Surrogate-model predictions

compound, space group, case, method, remark, result
baddeleyite (ZrO2), -, Co_i-N_O, ML-estimated hybrid DFT (HSE06), shallow levels aren't counted, transition level above valence band (+1/0) 3.03 eV
3C-SiC, "F-43m, #216", F_i-Li_Si, ML-estimated hybrid DFT (HSE06), shallow levels aren't counted, transition level above valence band (-1/-2) 1.72 eV
ferroelectric orthorhombic HfO2, -, W_Hf-Se_O, ML-predicted hybrid DFT (HSE06), shallow levels aren't counted, transition level above valence band (0/-1) 4.62 eV
β-Ga2O3, -, Hf_Ga-Fe_Ga, ML-predicted hybrid DFT (HSE06), shallow levels aren't counted, transition level above valence band (+1/0) 3.24 eV
corundum (Al2O3), -, Fe_Al-Fe_Al, ML-estimated hybrid DFT (HSE06), shallow levels aren't counted, transition level above valence band (+2/+1) 0.64 eV
bixbyite In2O3, Ia-3, Te on O's site next to Zn on In's site, ML-estimated hybrid DFT (HSE06), shallow levels aren't counted, transition level above valence band (+5/+3) 1.1 eV
GaN, -, F_i-Cu_i, estimated hybrid DFT (HSE06), shallow levels aren't counted, transition level above valence band (+2/+1) 0.11 eV
ZrHfO4, "Pc, #7", "Ti_Zr-S_O, an ordered alloy", estimated hybrid DFT (HSE06), shallow levels aren't counted, transition level above valence band (0/-1) 3.91 eV